The (110) facet of Ca1 Ga2 Zn3 (#12) was studied in an ML model of the study of adsorption in HSE06+D4 (starting from r2SCAN+rVV10's structures), where its CO adsorption energy (HSE06+D4) equals -0.7 eV.